Surrogate-model predictions

[ML-HSE06 hybrid DFT] germanium-I, substitutional B dopant next to a substitutional vanadium dopant: association energy (isolated defects minus complex) for neutral defects = 1.05 eV
[estimated HSE06 hybrid DFT] 4H-SiC [P63mc], Li on C's site next to Te on Si's site: association energy (isolated defects minus complex) for (Li_C-Te_Si)^2+ formed from Li_C^0 + Te_Si^2+ = 1.74 eV
[ML-estimated HSE06 hybrid DFT] MgO [Fm-3m], In on Mg's site next to Sc on Mg's site: association energy (isolated defects minus complex) for Fermi energy at mid-gap = -0.47 eV
[ML-HSE06 hybrid DFT] 2H-aluminium nitride, V_N–Ni_i complex: association energy (isolated defects minus complex) for (V_N-Ni_i)^2+ formed from V_N^+ + Ni_i^+ = 0.4 eV
[ML-estimated HSE06 hybrid DFT] bixbyite indium sesquioxide, P_In–Sn_In complex: association energy (isolated defects minus complex) for Fermi energy at the conduction band edge = 0.22 eV
[estimated HSE06 hybrid DFT] monoclinic zirconium oxide [P21/c], Sr_Zr–Zn_Zr complex: association energy (isolated defects minus complex) for (Sr_Zr-Zn_Zr)^2- formed from Sr_Zr^0 + Zn_Zr^2- = 1.49 eV
[ML-HSE06 hybrid DFT] zinc-blende gallium(III) antimonide [F-43m], As_Ga–Zn_Ga complex: association energy (isolated defects minus complex) for Fermi energy at mid-gap = 0.35 eV
[ML-predicted HSE06 hybrid DFT] ZrSiO4 [I41/amd], Ni on Si's site next to a vacancy of Si: association energy (isolated defects minus complex) for Fermi energy at mid-gap = -0.59 eV